Surrogate-model predictions

cubic Cs(110) on cubic Nb3Au(100) by surrogate r2SCAN+rVV10 → work of separation 1.1 J/m²